amorphous In0.7Lu0.3O0.91N0.39 gate dielectric on 4H-SiC by ML-r²SCAN with hybrid band edges (remark: a learned potential made the glass; this method failed a lab check) => conduction band discontinuity (In0.7Lu0.3O0.91N0.39 relative to 4H-SiC) -1.85 eV
In(101)/GeO2(101) (rutile type) by ML-r²SCAN+rVV10 (remark: this method failed a lab check) => work of separation 1.05 J/m²
In0.3125Ga0.6875As0.3125Sb0.6875–In0.25Ga0.75As0.3125Sb0.6875 heterointerface, coherently strained to (110)-oriented GaSb by ML-HSE06 + spin-orbit coupling (remark: this method failed a lab check) => band offset CBM(In0.25Ga0.75As0.3125Sb0.6875) − CBM(In0.3125Ga0.6875As0.3125Sb0.6875) -0.01 eV
Na8P4In (F-43m) by ML-DFT-r2SCAN => predicted Eg 0.00 eV
amorphous SiO2/HfO2 interface modified by an oxide layer of 50 at.% Tc and 50 at.% Zr on a cation basis by ML-DFT-r2SCAN (remark: a learned potential made the glass; this method failed a lab check; the HfO2 is largely crystalline) => ΔVT -0.204 V
In0.5Ga0.5As–In0.5Al0.5As heterointerface, coherently strained to (001)-oriented Al0.375Ga0.625As by ML-HSE06 + spin-orbit coupling (remark: this method failed a lab check) => band offset CBM(In0.5Al0.5As) − CBM(In0.5Ga0.5As) 0.48 eV
amorphous Sb32As13Se55 by ML-r²SCAN+D3 (remark: a learned potential made the glass) => formation energy -0.13 eV/atom
Rh3Pd2Bi7Ga12(211) (Im-3m) by ML-DFT-r2SCAN => work function 4.20 eV
VPt on AlP(001) by ML-DFT-r2SCAN => interfacial energy γ 0.83 J/m²
ErMg(111) contact on InAs(110) by ML-r²SCAN+rVV10 with HSE06 band edges (remark: this method failed a lab check; 4f levels left out) => barrier height ΦBn -0.37 eV
TiCu2BaSe4 (P3121) by ML-DFT-HSE06 => predicted Eg 2.06 eV
VMgCuO4 (Cmcm), interstitial H atom by ML-DFT-HSE06 (remark: further charges may be stable) => (0/+) defect level above the top of the valence band 0.94 eV
CoPaC2 (P4/nmm) by ML-r²SCAN, quasi-harmonic to first order => direction-averaged linear expansion coefficient αL(300 K) computed with the r2SCAN functional 7.4 ×10⁻⁶ K⁻¹
Be2CaAs2(001) (I4/mmm) by an ML model of the study of adsorption in HSE06 (starting from r²SCAN's structures) => HSE06 adsorption energy of OH -0.55 eV
BaCaFe3F13 (P-3m1) by ML-DFT-HSE06 => predicted Eg 5.19 eV
amorphous tungsten bismuth titanium oxide (Bi/(W+Bi+Ti) = 0.28, Ti/(W+Bi+Ti) = 0.06) by ML-r²SCAN+rVV10 (remark: a learned potential made the glass) => Young's modulus of elasticity 39.3 GPa
La3Sn7 on ZnSe(001) by ML-r²SCAN with HSE06 band edges (remark: this method failed a lab check) => barrier height ΦBn 0.53 eV
Zn4Mg4CaP14 (P21) by ML-r²SCAN+rVV10 => shear modulus 36.4 GPa
BiAlHo2N4 (I-4), temperature: 300 by ML-DFT-r2SCAN => average lattice thermal conductivity κL at 300 K without isotope scattering (Boltzmann transport equation, r2SCAN) 6.2 W/(m·K)
Zn3Pd12Nb (P4/mmm) by ML-DFT-r2SCAN => predicted Eg 0.00 eV
Mg in Ag at 550 K by ML-DFT-r2SCAN => free energy of grain boundary segregation -0.14 eV
In0.9375Ga0.0625P–Zn0.6875Cd0.3125S heterointerface, coherently strained to (001)-oriented GaAs by ML-HSE06 + spin-orbit coupling (remark: this method failed a lab check) => band offset CBM(Zn0.6875Cd0.3125S) − CBM(In0.9375Ga0.0625P) 0.19 eV
CuCTeO3F3 (2L) by ML-r²SCAN+rVV10 (remark: this method failed a lab check) => work of separation 0.274 J/m²
RhAgGeS4 (Imma) by ML-HSE06 with spin-orbit coupling where it matters, averaged at 300 K, over all directions => average effective mass of holes with the HSE06 hybrid functional 1.04 m₀
Cd5HgTe6 (P31m) by ML-r²SCAN+rVV10 => effective mass of a hole (m*h) 0.66 m₀
GeBPO5 (P212121), neutral B vacancy defect, B-rich by ML-DFT-r2SCAN => formation energy E_f 7.70 eV
Si0.6875Ge0.3125–Ge0.9375Sn0.0625 heterointerface, coherently strained to (110)-oriented Si0.75Ge0.25 by ML-HSE06 + spin-orbit coupling (remark: this method failed a lab check) => band offset CBM(Ge0.9375Sn0.0625) − CBM(Si0.6875Ge0.3125) -0.01 eV
Cr3Si on AlP(110) by ML-DFT-r2SCAN => interfacial energy γ 2.08 J/m²
amorphous SiO2/HfO2 with an oxide layer of 50% Cs and 50% Na by ML-DFT-r2SCAN (remark: a learned potential made the glass; this method failed a lab check; the HfO2 is largely crystalline) => ΔVT -2.055 V
SnSr3Se4(101) (I4/mmm), from the bulk band edges by ML-r²SCAN+rVV10 => ionization potential (IP) 4.11 eV
CrAsTe4 (P2/m), (Te_Cr + Cr_Te) defect complex, charge: 0 by ML-r²SCAN+rVV10 => close anti-site pair energy 1.50 eV
VN(100) contact to ZrSe2 monolayer by ML-r²SCAN+rVV10 => unrelaxed work of separation W_sep 0.73 J/m²